A fitted model's guesses.

According to ML-PBEsol, Pr3Ga3Rh5Pb3 [Pmma] has a shear modulus of 38 GPa.

According to ML-r2SCAN+rVV10, the RbLaTa2O7(33-1) surface [Cc] has an ionization energy of 5.7 eV.

At the ML-r2SCAN with hybrid band edges level, a GaSb channel with an a-Hf0.7In0.3O1.85 dielectric (remark: a learned potential made the glass; this method failed a lab check) shows an electron barrier of 1.2 eV.

At the ML-r2SCAN+rVV10 level, KBr(110) [Fm-3m] on top of MnS(100) [Fm-3m] (remark: this method failed a lab check) shows a work of separation of 0.3 J/m².

At the ML-r2SCAN+rVV10 level, ordered Ba1.5Sr1.5Mg0.5Zn1.5P4 [C2/c] (at a temperature of 300 K) shows an isotopically pure lattice thermal conductivity of 1.9 W/(m K).

At the ML-HSE06, on the structure from LAK level, Ac2Si2S7 [P2_1/c] shows an electronic permittivity in HSE06 of 5.0.

According to ML-r2SCAN+rVV10 with HSE06 band edges, CaF2(111) [Fm-3m] grown on CdSe(110) [F-43m] has a valence offset (film less substrate) of -4.1 eV.

At the ML-r²SCAN level, the (001) surface of Ce3GaFe4Pt10 [P21/c] shows a work function of 4.2 eV.

At the ML-r2SCAN+rVV10 level, LaSbTe3 [R3m] shows a mean electron mass of 0.5 m_e.

At the ML-r2SCAN+rVV10 level, ordered Cs2Te0.5S0.5 [P4/mmm] shows a hole mass of 3 m_e.

According to ML-HSE06, CoMnMo2Se6 [R3] has an estimated band gap of 0.0 eV.

At the ML-r2SCAN+rVV10 level, amorphous Si51Ga33Zn16 oxide (remark: a learned potential made the glass) shows a density of 3.4 g/cm³.

At the ML-HSE06 + SOC level, the junction between Ge and Al0.6875Ga0.3125As0.75Sb0.25, pseudomorphic on GaAs(001) (remark: this method failed a lab check) shows an electron barrier from the first layer into the second of 0.1 eV.

At the ML-DD-RSH-CAM level, interstitial Be in CdBeSe2 [Pna21] (remark: further charges may be stable) shows a transition level above valence band (+1/0) of 2.7 eV.

According to ML-r2SCAN and r2SCAN+rVV10, Sr9Sn3Sb12P4 [Pnma] has an electronic permittivity of 13.

At the ML-r2SCAN on a learned potential's paths level, Li migration by the interstitial mechanism in Li6InN3 [P63/m] (charge: 2, path: the easiest) shows a migration barrier of 0.6 eV.

At the ML-r²SCAN level, the Si(001)/TiOs interface shows an interface energy of 1.2 J/m².

According to an ML model of the study of adsorption in HSE06+D4 (starting from r2SCAN's structures), the Ti16CuGe3O12(10-10) surface [P-6m2] has an adsorption energy of O by HSE06+D4 of -2.4 eV.

According to ML-r²SCAN, Mg7Sc4Ga2Cu3 [Fm-3m] has a plasma frequency of 2.4 eV.

According to ML-HSE06, the (010) surface of FeSbS [P21/c] (from the bulk band edges) has an ionization energy of 5.3 eV.

According to ML-r²SCAN, amorphous Si44La39Al17 oxide (remark: a learned potential made the glass) has an estimated gap with tail states of 4.5 eV.

According to ML-r²SCAN, amorphous Hf48Ge35La17 oxide (remark: a learned potential made the glass) has a static dielectric constant of 15.

At the ML-r²SCAN level, amorphous S68Al32 oxynitride with 32% N (remark: a learned potential made the glass) shows an estimated gap with tail states of 3.2 eV.

According to ML-r2SCAN with HSE06 band edges, a selenium-on-calcium antisite defect (Se_Ca) in CdCa3Se4 [I-42m] (remark: further charges may be stable) has a transition level above valence band (+1/0) of 0.9 eV.

At the ML-r2SCAN+rVV10 level, CdPdSO6 [P-31c] shows a bulk modulus of 158 GPa.

At the ML-r²SCAN level, Dy3Ru2Al4 [P-62m] shows an energy of formation of -0.6 eV/atom.

According to ML-r²SCAN, the La4Al3Sn2Pt3(11-20) surface [R-3m] has an adsorption energy of CO by r2SCAN of -1.7 eV.

According to ML-r2SCAN with hybrid band edges, a GaN channel with an a-SrTiO3 dielectric (remark: a learned potential made the glass; this method failed a lab check) has an electron barrier of 1.7 eV.

According to ML-r2SCAN with HSE06 band edges, oxygen-site fluorine (F_O) in Lu6Si4O17 [P2/c] (remark: further charges may be stable) has a transition level above valence band (+1/0) of 5.5 eV.

At the ML-r2SCAN+rVV10 level, amorphous Zn66Si25Al9 oxide (remark: a learned potential made the glass) shows a density of 4.3 g/cm³.

According to ML-r²SCAN, a neutral Ba vacancy in BaTaGaPdO7 [C2/c] (Ba-rich) has a defect formation energy of 10.0 eV.

According to ML-HSE06 + SOC, the junction between AlSb0.5625As0.4375 and In0.1875Al0.75Ga0.0625As0.8125Sb0.1875, pseudomorphic on InP(001) (remark: this method failed a lab check) has an electron barrier from the first layer into the second of -0.1 eV.